Estimates, from a fitted model

compound | ML-estimated average atomic volume [Å³/atom]
TmH3, 9.09
Ba3SmIr2N9, 16.11
Cd2SiS4, 22.5
CsNdF5, 18.10
CuH2Se2, 16.05
InPd0.95V0.05, 17.49
triclinic Sn2CPH3S3Br2 [P-1], 20.8
KRhO2, 12.77
SrNd2O4, 15.91
Ba5Si3FO12, 16.33
Cu15Si9Sn, 13.34
Cs15Cr2N9O3, 30.0
Y2ZnO4, 14.17
CeY2Si2PtRh2, 19.72
FeH2C4Cl4F16, 14.80
Gd2Si0.6Ge0.4B2O8, 10.85